# Values estimated by a neural network

ML-r2SCAN+rVV10 run on Hg1 Mg4 Se5 [I-4m2, #119] finished: G = 16.2 GPa
ML-r2SCAN+rVV10 run on As3 Ca3 Sr2 [P6₃/mcm, #193] finished: G = 30.4 GPa